At the ML-r2SCAN level, Cs7BC3Br6N2 [P1] shows a bulk modulus of 13 GPa.

According to ML-r2SCAN, C13H17N7O [P-1] has a hole mass of 10 m_e.